Machine-learning estimates, not calculations

| Compound | Functional | Remark | Ideal work of separation [J m-2] |
|---|---|---|---|
| NbIr₃ (100)/AlSb (100) interface | surrogate r2SCAN+rVV10 | this method failed a lab check: work of separation | 3.88 |
| Pna21 CdP2(010) on Pbca HfO2(010) | surrogate r2SCAN+rVV10 | - | 0.71 |
| R-3m Sb(0001) on F-43m SiGe(110) | surrogate r2SCAN+rVV10 | this method failed a lab check: work of separation | 0.86 |
| RuAl₂ (111)/Mg₂Ge (110) interface | surrogate r2SCAN+rVV10 | - | 1.65 |